Estimates, from a fitted model

Update: K₃Yb₅F₁₈ ML-estimated formation enthalpy is -3.9 eV/at..
Recall: the ML-estimated formation enthalpy of ZrCo₂Si is -0.71 eV/atom.
The ML-estimated formation enthalpy associated with Ti₂WO₆ is -2.94 eV/atom.
It is known that Zn₂Ta₅ has an ML-estimated formation enthalpy of -0.06 eV/atom.